Learned estimates of DFT results for known or invented materials.

We ran ML-HSE06 on PbHgCs2 in Cmcm and found that its estimated Eg is 0.55 eV.
When Cs3Ga2H9 in P63/mmc is calculated with ML-HSE06, the estimated Eg is 4.53 eV.
When NaGa2PTe2 in P-4m2 is calculated with ML-HSE06, the estimated Eg is 1.02 eV.
We ran ML-HSE06 with spin-orbit coupling on TaTiSbO6 in Pna21 and found that its estimated Eg is 3.38 eV.
We ran ML-HSE06 on SrCaBAs2Cl in R-3m and found that its estimated Eg is 1.69 eV.
We ran ML-HSE06 on Ni4Al2Ti9O25 in P21 and found that its estimated Eg is 3.80 eV.
When BiAlMo2Nb4 in Pmmm is calculated with ML-HSE06, the estimated Eg is 0.00 eV.
When AgScS2O8 in C2/m is calculated with ML-GW (G₀W₀@r²SCAN), the estimated Eg is 6.68 eV.
When SrCa3Ge2 in Amm2 is calculated with ML-HSE06, the estimated Eg is 0.59 eV.
We ran ML-HSE06 on magnesium tellurite (MgTeO3) in C2/m and found that its estimated Eg is 4.22 eV.
When Ag7HgPS6O19 in Cm is calculated with ML-HSE06, the estimated Eg is 3.06 eV.
When Cs3CN2 in R-3c is calculated with ML-HSE06, the estimated Eg is 0.00 eV.
We ran ML-HSE06 on ScTm3Li4S8 in R-3m (remark: 4f levels left out) and found that its estimated Eg is 2.80 eV.
We ran ML-evGW0 on Ag2BaF4 in Pnma and found that its estimated Eg is 4.77 eV.
We ran ML-HSE06 on Cd2CeK6I2Cl12 in C2/m and found that its estimated Eg is 1.79 eV.
When disilicon tritelluride (Si2Te3) in P1 is calculated with ML-HSE06, the estimated Eg is 2.17 eV.
When Al4Si3O12 in C2/m is calculated with ML-HSE06, the estimated Eg is 6.78 eV.
When Y2Ba2S5 in Cmcm is calculated with ML-G0W0 with spin-orbit coupling, the estimated Eg is 3.03 eV.
When C14H18N12NiO8 in P-1 is calculated with ML-HSE06, the estimated Eg is 3.74 eV.
When Ca2IBrF2 in P4mm is calculated with ML-HSE06, the estimated Eg is 5.39 eV.
We ran ML-HSE06 on HfSb in P63/mmc and found that its estimated Eg is 0.00 eV.
We ran ML-HSE06 on MnNi2Ac3O9 in P-3m1 and found that its estimated Eg is 0.00 eV.
When CdAs2O6 in P212121 is calculated with ML-HSE06, the estimated Eg is 3.57 eV.
When Ca2CoRuO6 in P21/c is calculated with ML-HSE06, the estimated Eg is 1.96 eV.
We ran ML-HSE06 on Bi6Y4Se15 in R-3c and found that its estimated Eg is 1.66 eV.
We ran ML-HSE06 on distrontium stannate (Sr2SnO4) in Cmce and found that its estimated Eg is 4.63 eV.
We ran ML-HSE06 on FeBa2F6 in P-1 and found that its estimated Eg is 4.20 eV.
When PbMg2Se4 in I-42m is calculated with an ML model of an optimally tuned hybrid with spin-orbit coupling, the estimated Eg is 2.14 eV.
We ran ML-DD-r²SCANH with spin-orbit coupling on ZrSrTl2Te4 in C2/c and found that its estimated Eg is 0.92 eV.
We ran ML-GW (G₀W₀@HSE06) on CuHg2InO4 in I-42m and found that its estimated Eg is 0.26 eV.
When PaCa2N3 in C2/m is calculated with ML-HSE06, the estimated Eg is 2.64 eV.
We ran ML-HSE06 on ordered ScIn0.5Al0.5 in I4/mmm and found that its estimated Eg is 0.00 eV.